Estimates from a network trained on simulations for known or invented materials (not simulated directly):

Calculations on a-SiO2/(Gd,Ti)Ox/a-HfO2 (Gd:Ti = 50:50 in the interlayer) with ML-r2SCAN (remark: a learned potential made the glass; this method failed a lab check; the HfO2 is largely crystalline) yield a Vt shift of -0.221 V.
With ML-r2SCAN, we obtain for a-SiO2/(Sn,Nb)Ox/a-HfO2 (Sn:Nb = 75:25 in the interlayer) (remark: a learned potential made the glass; this method failed a lab check; the HfO2 is largely crystalline) a Vt shift of -0.092 V.
With ML-r2SCAN, we obtain for amorphous SiO2/HfO2 with an oxide layer of 50% Cs and 50% W (remark: a learned potential made the glass; this method failed a lab check; the HfO2 is largely crystalline) a Vt shift of -1.230 V.
Calculations on amorphous SiO2/HfO2 with an oxide layer of 50% Ac and 50% Pm with ML-r2SCAN (remark: a learned potential made the glass; this method failed a lab check; the HfO2 is largely crystalline) yield a Vt shift of -0.585 V.
Calculations on a-SiO2/(Ba,Al)Ox/a-HfO2 (Ba:Al = 75:25 in the interlayer) with ML-r2SCAN (remark: a learned potential made the glass; this method failed a lab check; the HfO2 is largely crystalline) yield a Vt shift of -1.076 V.
Calculations on a-SiO2/(Mg,Te)Ox/a-HfO2 (Mg:Te = 75:25 in the interlayer) with ML-r2SCAN (remark: a learned potential made the glass; this method failed a lab check; the HfO2 is largely crystalline) yield a Vt shift of -0.400 V.
Calculations on a-SiO2/(B,Nb)Ox/a-HfO2 (B:Nb = 50:50 in the interlayer) with ML-r2SCAN (remark: a learned potential made the glass; this method failed a lab check; the HfO2 is largely crystalline) yield a Vt shift of -0.192 V.
Calculations on a-SiO2/(Ac,Nd)Ox/a-HfO2 (Ac:Nd = 50:50 in the interlayer) with ML-r2SCAN (remark: a learned potential made the glass; this method failed a lab check; the HfO2 is largely crystalline) yield a Vt shift of -0.600 V.
Calculations on amorphous SiO2/HfO2 with an oxide layer of Th with ML-r2SCAN (remark: a learned potential made the glass; this method failed a lab check; the HfO2 is largely crystalline) yield a Vt shift of -0.413 V.
With ML-r2SCAN, we obtain for a-SiO2/(P,Ba)Ox/a-HfO2 (P:Ba = 75:25 in the interlayer) (remark: a learned potential made the glass; this method failed a lab check; the HfO2 is largely crystalline) a Vt shift of -0.749 V.
With ML-r2SCAN, we obtain for amorphous SiO2/HfO2 with an oxide layer of 75% Nb and 25% Eu (remark: a learned potential made the glass; this method failed a lab check; the HfO2 is largely crystalline) a Vt shift of -0.209 V.
With ML-r2SCAN, we obtain for a-SiO2/(Ba,In)Ox/a-HfO2 (Ba:In = 75:25 in the interlayer) (remark: a learned potential made the glass; this method failed a lab check; the HfO2 is largely crystalline) a Vt shift of -1.149 V.
Calculations on a-SiO2/(Sr,In)Ox/a-HfO2 (Sr:In = 75:25 in the interlayer) with ML-r2SCAN (remark: a learned potential made the glass; this method failed a lab check; the HfO2 is largely crystalline) yield a Vt shift of -0.985 V.
Calculations on a-SiO2/(B,Po)Ox/a-HfO2 (B:Po = 75:25 in the interlayer) with ML-r2SCAN (remark: a learned potential made the glass; this method failed a lab check; the HfO2 is largely crystalline) yield a Vt shift of -0.756 V.
With ML-r2SCAN, we obtain for a-SiO2/(Tb,Gd)Ox/a-HfO2 (Tb:Gd = 75:25 in the interlayer) (remark: a learned potential made the glass; this method failed a lab check; the HfO2 is largely crystalline) a Vt shift of -0.423 V.
With ML-r2SCAN, we obtain for amorphous SiO2/HfO2 with an oxide layer of Pb, at 3.6×10¹⁴ cations/cm² (remark: a learned potential made the glass; this method failed a lab check; the HfO2 is largely crystalline) a Vt shift of -0.914 V.